{"formula": "AgSbTeO6", "sg": "P-31c", "case": "at a temperature of 300 K", "xc": "ML-r2SCAN", "frequency ω at which the normalized cumulative κ_L reaches 90% [cm⁻¹]": 292}
{"formula": "Al2CrTi2O8 (aluminum chromium titanium oxide)", "sg": "Pc", "case": "at a temperature of 300 K", "xc": "ML-r²SCAN+U", "frequency ω at which the normalized cumulative κ_L reaches 90% [cm⁻¹]": 238}
{"formula": "HZn2InTe4", "sg": "I-42m", "case": "at a temperature of 300 K", "xc": "ML-r2SCAN", "frequency ω at which the normalized cumulative κ_L reaches 90% [cm⁻¹]": 62.5}
{"formula": "NaZn2InS4 (sodium zinc indium sulfide)", "sg": "P2/c", "case": "at a temperature of 300 K", "xc": "ML-r2SCAN", "frequency ω at which the normalized cumulative κ_L reaches 90% [cm⁻¹]": 117}
{"formula": "In4CdAs4Se", "sg": "I-4", "case": "at a temperature of 300 K", "xc": "ML-r²SCAN+rVV10", "frequency ω at which the normalized cumulative κ_L reaches 90% [cm⁻¹]": 69.9}
{"formula": "Cu4MnSn2S7 (copper manganese tin sulfide)", "sg": "C2", "case": "at a temperature of 300 K", "xc": "ML-r2SCAN", "frequency ω at which the normalized cumulative κ_L reaches 90% [cm⁻¹]": 59.2}
{"formula": "K2Rb2TeS5", "sg": "P42/mnm", "case": "at a temperature of 300 K", "xc": "ML-r2SCAN", "frequency ω at which the normalized cumulative κ_L reaches 90% [cm⁻¹]": 83}
{"formula": "BiAg4SbCl12", "sg": "I41/amd", "case": "at a temperature of 300 K", "xc": "ML-r²SCAN+rVV10", "frequency ω at which the normalized cumulative κ_L reaches 90% [cm⁻¹]": 73.3}
{"formula": "LaAgTe2 (lanthanum silver telluride)", "sg": "P21/c", "case": "at a temperature of 300 K", "xc": "ML-r²SCAN+rVV10", "frequency ω at which the normalized cumulative κ_L reaches 90% [cm⁻¹]": 81}
{"formula": "Ca3SnO (calcium tin oxide)", "sg": "Imma", "case": "at a temperature of 300 K", "xc": "ML-r²SCAN+rVV10", "frequency ω at which the normalized cumulative κ_L reaches 90% [cm⁻¹]": 238}
{"formula": "BaScCuSn2Bi6Se10", "sg": "P-1", "case": "at 300 K", "xc": "ML-r²SCAN+rVV10", "frequency ω at which the normalized cumulative κ_L reaches 90% [cm⁻¹]": 98}
{"formula": "Cd3Li2SiP4O16", "sg": "P1", "case": "at a temperature of 300 K", "xc": "ML-r2SCAN", "frequency ω at which the normalized cumulative κ_L reaches 90% [cm⁻¹]": 131}
{"formula": "cubic antiperovskite Sr3AsN", "case": "at a temperature of 300 K", "xc": "ML-r²SCAN+rVV10", "frequency ω at which the normalized cumulative κ_L reaches 90% [cm⁻¹]": 303}
{"formula": "Sr7Mn4Si7H3CO31", "sg": "C2/m", "case": "at a temperature of 300 K", "xc": "ML-r²SCAN+U", "frequency ω at which the normalized cumulative κ_L reaches 90% [cm⁻¹]": 210}
{"formula": "Ca2ZnWO6", "sg": "R3", "case": "at 300 K", "xc": "ML-r2SCAN", "frequency ω at which the normalized cumulative κ_L reaches 90% [cm⁻¹]": 202}
{"formula": "PbTi2O6 (lead titanium oxide)", "sg": "C2/m", "case": "at a temperature of 300 K", "xc": "ML-r2SCAN", "frequency ω at which the normalized cumulative κ_L reaches 90% [cm⁻¹]": 316}
{"formula": "Cd3V2O8 (cadmium vanadium oxide)", "sg": "Pmc21", "case": "at a temperature of 300 K", "xc": "ML-r2SCAN", "frequency ω at which the normalized cumulative κ_L reaches 90% [cm⁻¹]": 199}
{"formula": "Ir2S3 (iridium sulfide)", "sg": "Pbcn", "case": "at a temperature of 300 K", "xc": "ML-r2SCAN", "frequency ω at which the normalized cumulative κ_L reaches 90% [cm⁻¹]": 134}
{"formula": "K3MgAg7O6 (potassium magnesium silver oxide)", "sg": "C2/m", "case": "at a temperature of 300 K", "xc": "ML-r2SCAN", "frequency ω at which the normalized cumulative κ_L reaches 90% [cm⁻¹]": 176}
{"formula": "Ac2MnSn2O8 (actinium manganese tin oxide)", "sg": "C2/m", "case": "at a temperature of 300 K", "xc": "ML-r²SCAN+U", "frequency ω at which the normalized cumulative κ_L reaches 90% [cm⁻¹]": 149}
{"formula": "InSmCF2", "sg": "P3m1", "case": "at a temperature of 300 K", "xc": "ML-r2SCAN", "frequency ω at which the normalized cumulative κ_L reaches 90% [cm⁻¹]": 191}
{"formula": "NbBr3 (niobium bromide)", "sg": "P1", "case": "at a temperature of 300 K", "xc": "ML-r²SCAN+U+rVV10", "frequency ω at which the normalized cumulative κ_L reaches 90% [cm⁻¹]": 83}
{"formula": "GeSbSe", "sg": "P-4m2", "case": "at a temperature of 300 K", "xc": "ML-r²SCAN+rVV10", "frequency ω at which the normalized cumulative κ_L reaches 90% [cm⁻¹]": 87}
{"formula": "AgSbSe2", "sg": "Pnma", "case": "at 300 K", "xc": "ML-r²SCAN+rVV10", "frequency ω at which the normalized cumulative κ_L reaches 90% [cm⁻¹]": 82}
{"formula": "TlAl2Sb3 (thallium aluminum antimonide)", "sg": "Cc", "case": "at a temperature of 300 K", "xc": "ML-r²SCAN+rVV10", "frequency ω at which the normalized cumulative κ_L reaches 90% [cm⁻¹]": 73.5}
{"formula": "Be13BCl5F24", "sg": "Cm", "case": "at a temperature of 300 K", "xc": "ML-r2SCAN", "frequency ω at which the normalized cumulative κ_L reaches 90% [cm⁻¹]": 277}
{"formula": "Ho2Si2O7", "sg": "Pnma", "case": "at 300 K", "xc": "ML-r2SCAN", "frequency ω at which the normalized cumulative κ_L reaches 90% [cm⁻¹]": 136}
{"formula": "Sr3P2O8", "sg": "R-3m", "case": "at a temperature of 300 K", "xc": "ML-r2SCAN", "frequency ω at which the normalized cumulative κ_L reaches 90% [cm⁻¹]": 271}
{"formula": "MnNiTeO6", "sg": "Cmc21", "case": "at a temperature of 300 K", "xc": "ML-r²SCAN+U", "frequency ω at which the normalized cumulative κ_L reaches 90% [cm⁻¹]": 199}
{"formula": "Li14Sn2O9 (lithium tin oxide)", "sg": "P-3", "case": "at a temperature of 300 K", "xc": "ML-r²SCAN+U", "frequency ω at which the normalized cumulative κ_L reaches 90% [cm⁻¹]": 180}
{"formula": "Ga6Mn7Se13S3", "sg": "P1", "case": "at a temperature of 300 K", "xc": "ML-r2SCAN", "frequency ω at which the normalized cumulative κ_L reaches 90% [cm⁻¹]": 65.8}
{"formula": "Tm2ZnO4 (thulium zinc oxide)", "sg": "Fd-3m", "case": "at a temperature of 300 K", "xc": "ML-r²SCAN+rVV10", "frequency ω at which the normalized cumulative κ_L reaches 90% [cm⁻¹]": 126}